Machine-learning estimates, not calculations

compound & system & method & result \\
\hline
beta-Si3N4 & 1NN complex of substitutional P on the Si site with substitutional Ge on the Si site & ML-estimated HSE06 & charge-neutral pair binding energy 0.17 eV \\
CuAu-I ordered InGaAs2 & first-neighbour pair formed by the Ta-on-In substitution and substitutional Sn on the Ga site, an ordered alloy & ML-estimated HSE06 & equilibrium binding energy at mid-gap -0.28 eV \\
wurtzite AlN & zinc in place of one aluminum atom beside yttrium at an aluminum site & ML-estimated HSE06 & pair binding energy at total charge 0 0.16 eV \\
4H-SiC & complex of Cu at an interstitial site and Se occupying one Si site at nearest-neighbour separation & estimated HSE06 & complex binding energy with E_F at mid-gap -0.1 eV \\